Provenance: each value below was estimated by a machine-learned model emulating the named method, and none was calculated or measured. Some random noise has been added.

The best-site segregation energy that ML-predicted r2SCAN assigns to a single aluminum interstitial at the interface between V3Ge and silicon (001) (remark: an idealized interface) is -1.3 eV.
The ML-predicted r2SCAN prediction for the energy of segregation (dopant at the optimal interface site minus dopant in the semiconductor) of magnesium on the Si sublattice at the boundary between silicon (001) and a film of calcium (remark: an idealized interface) is -3.1 eV.
Checked the ML-predicted r2SCAN bulk-to-interface transfer energy (dopant energy at the best interface site minus that in the semiconductor) for nitrogen at an interstitial site located at the silicon (111)/Mo8P5 (relaxed from COD 1527600) boundary (remark: an idealized interface) and got about -2.0 eV.
For amorphous ZrO1.71N0.19 on SiGe3 (001) with tin at a site normally held by Si at the interface (remark: an idealized interface; a learned potential made the glass), ML-predicted r2SCAN gives the segregation energy (best interface site versus semiconductor bulk, negative values favour pile-up) as -0.26 eV.
